Estimated by a model fitted to DFT

crystal; symmetry; case; functional; remark; result
germanium; -; Sb_Ge substitution paired with a K atom at an interstitial site; ML-predicted HSE06; -; reaction energy gain for Sb_Ge(+1) + K_i(+1) + 2 e⁻ → Sb_Ge–K_i(0) -0.07 eV
baddeleyite-type HfO2; -; one In atom in place of a host Hf atom adjacent to substitutional P on the Hf site; ML-predicted HSE06; shallow levels aren't counted; 0/-2 charge-state transition energy above the VBM 4.27 eV
bulk 2H-MoS2; -; complex of N in place of one S atom and a S vacancy; ML-HSE06; -; binding energy for E_F pinned at mid-gap 0.17 eV
4H-SiC; -; Ge_Si-H_i pair; surrogate HSE06; shallow levels aren't counted; depth of the +1/-1 level below the CBM 1.29 eV
h-BN; P63/mmc; interstitial Mn next to a N_i interstitial; estimated HSE06; shallow levels aren't counted; ε(+2/+1) − E_V 0.29 eV
beta-Ga2O3; C2/m; nearest-neighbor pair of Y replacing a Ga atom and Fe at a Ga site; ML-HSE06; shallow levels aren't counted; location of ε(+1/0) above the valence band edge 0.78 eV
Hf0.5Zr0.5O2 in hafnia's polar orthorhombic form, with Hf and Zr in alternate (001) planes; -; Ga_Hf substitutional defect and Li on the Zr sublattice on neighbouring sites; surrogate HSE06; -; energy released by the reaction Ga_Hf(-1) + Li_Zr(0) → Ga_Hf–Li_Zr(-1) 0.84 eV
tetragonal SrTiO3; I4/mcm; As substituting for O paired with an extra, interstitial H atom; estimated HSE06; shallow levels aren't counted; +6/+4 level relative to the VBM 1.43 eV
α-quartz SiO2; P3221; interstitial O next to interstitial vanadium (V, which isn't a vacancy); ML-HSE06 hybrid DFT; -; pairing energy for (O_i–vanadium_i)^{+1} from O_i^{0} + vanadium_i^{+1} (isolated defects minus complex) 3.29 eV
monoclinic ZrO2; P21/c; interstitial Cr beside Sr at a Zr site; ML-predicted HSE06; shallow levels aren't counted; transition level above valence band (+1/0) 2.4 eV
diamond (C); -; single Sb atom replacing C adjacent to one Te atom in place of a host C atom; ML-HSE06; -; complex binding energy for total charge -1 -0.41 eV
bixbyite In2O3; -; H at an interstitial site adjacent to the N interstitial; surrogate HSE06; shallow levels aren't counted; energy of the +2/0 transition below the conduction band bottom 1.17 eV
β-Si3N4; -; C_N-Ca_Si pair; surrogate HSE06; -; association energy for C_N(0) + Ca_Si(0) → C_N–Ca_Si(0) 1.59 eV
wurtzite GaN; -; nearest-neighbour configuration of the Hf_Ga substitutional defect and the Cl_i defect; surrogate HSE06; -; binding energy of the +2 complex -0.13 eV
corundum (Al2O3); -; one Cu atom in an interstitial position directly beside Mo occupying one Al site; ML-estimated HSE06; -; binding energy of the pair in charge state +1 0.61 eV
GaAs; -; mobile interstitial Cd in charge state +2, zinc-blende; surrogate r2SCAN; -; energy barrier for diffusion (excluding formation) 0.62 eV
LaAlO3; R-3c; H(i), q = +1, rhombohedral; surrogate r2SCAN; -; migration barrier 0.81 eV
cubic ZnS; -; Al_Zn substitution paired with Si substituting for Zn; surrogate HSE06; -; binding energy (positive if they attract) (Al_Zn(+1) + Si_Zn(0) → Al_Zn–Si_Zn(+1)) 0.23 eV
AlN; P63mc; interstitial Fe diffusion, wurtzite, charge +3; ML-estimated HSE06; -; migration energy 2.12 eV
zinc-blende GaSb; F-43m; Nb_Ga-Re_Ga pair; ML-predicted HSE06; shallow levels aren't counted; transition level below conduction band (+1/0) 0.48 eV
Si2N2O; Cmc21; Pt atom at an interstitial site in charge state +1, orthorhombic; ML-predicted r2SCAN; -; migration barrier 0.8 eV
rutile GeO2; -; substitutional Fe on the Ge site as a nearest neighbour of a single Al atom replacing Ge; estimated HSE06; -; binding energy (positive if they attract) (Al_Ge(-1) + Fe_Ge(-1) → Al_Ge–Fe_Ge(-2)) -0.4 eV
cubic BAs; F-43m; complex of a beryllium interstitial and interstitial oxygen; ML-predicted HSE06; -; binding energy when E_F lies at the conduction band's bottom 0.5 eV
crystalline InGaZnO4, with Ga and Zn ordered in rows; -; nearest-neighbour pair of a single Zn vacancy and substitutional Y on the In site; ML-HSE06; -; binding energy with pair and constituents neutral 0.11 eV